# Surrogate-model predictions for real and hypothetical materials

Sn3Mn2Se8 [C2/m, #12] | ML-r2SCAN+U shifted to the HSE06 gap | double refraction at long wavelengths 0.23
NaTi2Sb3O12 [R-3c, #167] | ML-r2SCAN shifted to the HSE06 gap | double refraction at long wavelengths 0.04
BiAgNa2I6 [R3, #146] | ML-r2SCAN+rVV10 shifted to the HSE06 gap | double refraction at long wavelengths 0.012
SrZnCo2F8 [P2/m] | ML-r2SCAN+U shifted to the HSE06 gap | double refraction at long wavelengths 0.03
TmKTe2 [R-3m, #166] | ML-r2SCAN+rVV10 shifted to the HSE06 gap | double refraction at long wavelengths 0.17
Sb2Te2S [R3m, #160] | ML-r2SCAN shifted to the HSE06 gap+SOC | double refraction at long wavelengths 0.9
VTl2Br2As4 [C2/m, #12] | ML-r2SCAN+rVV10 shifted to the HSE06 gap | double refraction at long wavelengths 0.21
Li4NaKPN [Pmm2, #25] | ML-r2SCAN shifted to the HSE06 gap | double refraction at long wavelengths 0.08
InPoAt [Pmmn, #59] | ML-r2SCAN shifted to the HSE06 gap+SOC | double refraction at long wavelengths 0.8
TcBa4N5 [I4, #79] | ML-r2SCAN shifted to the HSE06 gap | double refraction at long wavelengths 0.3
C19H16GaOS [P1, #1] | ML-r2SCAN+rVV10 shifted to the HSE06 gap | double refraction at long wavelengths 0.4
PuGdH2I4 [P-6m2, #187] | ML-r2SCAN+rVV10 shifted to the HSE06 gap | double refraction at long wavelengths 0.06
Cs2U3O14S2 [P-1, #2] | ML-r2SCAN shifted to the HSE06 gap+SOC | double refraction at long wavelengths 0.09
NpAc3As2N8 [P-3m1, #164] | ML-r2SCAN shifted to the HSE06 gap | double refraction at long wavelengths 0.09
NpIn2HgCl6 [R3, #146] | ML-r2SCAN+rVV10 shifted to the HSE06 gap | double refraction at long wavelengths 0.05
ZrRuAt6 [P-31m] | ML-r2SCAN+rVV10 shifted to the HSE06 gap | double refraction at long wavelengths 0.3
Pt2TiZnSb2 [P-1, #2] | ML-r2SCAN shifted to the HSE06 gap | double refraction at long wavelengths 0.08
Zn2YSr2As2F5 [P4/nmm, #129] | ML-r2SCAN shifted to the HSE06 gap | double refraction at long wavelengths 0.3
CsKGeF6 [Pnma, #62] | ML-r2SCAN shifted to the HSE06 gap | double refraction at long wavelengths 0.004
BiOF [P3m1, #156] | ML-r2SCAN+rVV10 shifted to the HSE06 gap | double refraction at long wavelengths 0.07
CeNa2S3 [C2/c, #15] | ML-r2SCAN shifted to the HSE06 gap | double refraction at long wavelengths 0.20
InSrCl3 [Cmcm, #63] | ML-r2SCAN+rVV10 shifted to the HSE06 gap | double refraction at long wavelengths 0.024
FrMoS2O8 [P-3, #147] | ML-r2SCAN+U shifted to the HSE06 gap | double refraction at long wavelengths 0.008
SnKCsSe3 [C2/m, #12] | ML-r2SCAN+rVV10 shifted to the HSE06 gap | double refraction at long wavelengths 0.13